Surrogate-model predictions

Within ML-HSE06, a nearest-neighbor pair of a missing Al atom and substitutional Sr on the Al sublattice in wurtzite AlN is found to have a neutral-state association energy of 2.05 eV.
Interstitial Li paired with Au on the Ge sublattice at nearest-neighbour distance in germanium was studied in ML-estimated HSE06, where its complex binding energy, Au_Ge(-1) + Li_i(+1) → Au_Ge–Li_i(0) equals 0.56 eV.
The H interstitial and Mn at an interstitial site side by side in wurtzite ZnO in P63mc was studied in estimated HSE06 (remark: shallow levels aren't counted), where its +1/0 thermodynamic level (from VBM) equals 2.53 eV.
Within ML-HSE06, the Al_Ti-As_O pair in rutile TiO2 (remark: shallow levels aren't counted) is found to have a 0/-2 ionization level above the VBM of 2.1 eV.
Within estimated HSE06, the 1NN complex of an interstitial Cu atom with Ta substituting for Hf in monoclinic HfO2 (remark: shallow levels aren't counted) is found to have a position of the +3/+2 level above the VBM of 2.09 eV.
Within estimated HSE06, Sr on Zr's site next to interstitial Co in monoclinic ZrO2 (remark: shallow levels aren't counted) is found to have a 0/-1 ionization level above the VBM of 3.11 eV.
Be substituting for Si next to the P-on-O substitution in hafnon (HfSiO4) was studied in surrogate HSE06, where its association energy for Be_Si(-2) + P_O(+5) → Be_Si–P_O(+3) equals 5.57 eV.
Within surrogate HSE06, a complex of P replacing an Al atom and an Al vacancy in theta-Al2O3 is found to have a pair binding energy (P_Al(+2) + v_Al(-1) → P_Al–v_Al(+1)) of 1.31 eV.